These calculated values have been blurred a little, so none is exact

bixbyite In2O3, (V_O + Si_In) complex | approximate HSE | binding energy (positive if they attract) (between neutral defects) 0.16 eV
monoclinic HfO2 in No. 14, (Li_i + V_Hf) complex | approximate HSE (remark: the host may rearrange around v_Hf–Li_i(+2); a lower state of v_Hf–Li_i(+2) may be missing; v_Hf(+1) can rearrange into a lower defect; the host may rearrange around v_Hf(+1); a lower state of v_Hf(+1) may be missing) | binding energy (positive if they attract) (v_Hf(+1) + Li_i(+1) → v_Hf–Li_i(+2)) 1.53 eV